Machine-learning estimates, not calculations

trigonal GeO2(10-11) with a tetragonal Sr4As2O(001) overlayer was studied in estimated r2SCAN+rVV10, where its work of separation per unit area equals 1.68 J/m^2.